Estimated by a model fitted to DFT

With estimated HSE06, we obtain for the Hf_Ga-Li_Ga pair in alpha-GaN a binding energy (positive if they attract) (Fermi level at the conduction band's bottom) of 1.19 eV. With ML-predicted HSE06, we obtain for W substituting for Hf beside a W atom occupying a Hf site in monoclinic HfO2 a complex binding energy for total charge 0 of 0.17 eV.